Estimates from a network trained on simulations for real and hypothetical materials

With ML-DFT-r2SCAN, we obtain for amorphous iron-tantalum-cobalt (39 at.% Fe, 32 at.% Ta and 29 at.% Co) (remark: a learned potential made the glass; the modulus is about 15% above a fully relaxed glass's) a Young's modulus (Y) of 159 GPa.